Machine-learning estimates, not calculations

surrogate r²SCAN+rVV10 run on Cmce Ga(100) on R-3m NaTmS2(0001) (remark: this method failed a lab check: work of separation) finished: work of separation W_sep = 0.6 J/m²
surrogate r²SCAN+rVV10 run on orthorhombic La2TiO5(001) on top of orthorhombic CaSnO3(100) finished: work of separation W_sep = 1.66 J/m²
surrogate r²SCAN+rVV10 run on cubic LaNi2(100) on top of hexagonal YCuO2(10-10) (remark: this method failed a lab check: work of separation) finished: work of separation W_sep = 1.5 J/m²
surrogate r²SCAN+rVV10 run on orthorhombic HfSi2(001) on top of rhombohedral Sb2Te3(0001) (remark: this method failed a lab check: work of separation) finished: work of separation W_sep = 0.66 J/m²
surrogate r²SCAN+rVV10 run on body-centered cubic W(110) on top of tetragonal MgF2(101) (remark: this method failed a lab check: work of separation) finished: work of separation W_sep = 0.79 J/m²
surrogate r²SCAN+rVV10 run on I4/mcm V5Si3(101) on Im-3m Ta(111) finished: work of separation W_sep = 4.62 J/m²
surrogate r²SCAN+rVV10 run on P4/mbm Hf3Si2(111) on Fm-3m AgCl(100) (remark: this method failed a lab check: work of separation) finished: work of separation W_sep = 2.14 J/m²
surrogate r²SCAN+rVV10 run on cubic Fe(110) on top of tetragonal WSi2(001) finished: work of separation W_sep = 4.46 J/m²
surrogate r²SCAN+rVV10 run on Ir(111) deposited on MgF2(110) (rutile structure) (remark: this method failed a lab check: a work of adhesion's change between two substrates) finished: work of separation W_sep = 0.59 J/m²
surrogate r²SCAN+rVV10 run on W5Si3-type V5Si3(101) on top of CsCl-type YbPd(110) finished: work of separation W_sep = 2.79 J/m²
surrogate r²SCAN+rVV10 run on P63/mmc MoTe2(0001) on R-3 SbI3(0001) finished: work of separation W_sep = 0.22 J/m²
surrogate r²SCAN+rVV10 run on Fm-3m Ir(110) on Fd-3m Ag2MoO4(110) (remark: this method failed a lab check: work of separation) finished: work of separation W_sep = 2.28 J/m²
surrogate r²SCAN+rVV10 run on trigonal NiTe2(0001) on top of enargite-type Cu3PSe4(010) (remark: this method failed a lab check: work of separation) finished: work of separation W_sep = 0.46 J/m²
surrogate r²SCAN+rVV10 run on Fd-3m ZrMo2(110) on F-43m BP(110) (remark: this method failed a lab check: work of separation) finished: work of separation W_sep = 3.91 J/m²
surrogate r²SCAN+rVV10 run on hexagonal CrSb(0001) on top of cubic Cs2PtCl6(111) (remark: this method failed a lab check: work of separation) finished: work of separation W_sep = 1.09 J/m²
surrogate r²SCAN+rVV10 run on Pm-3m CoAl(110) on Pmc21 AlInN2(100) [wurtzite (11-20)] (remark: this method failed a lab check: work of separation) finished: work of separation W_sep = 2.2 J/m²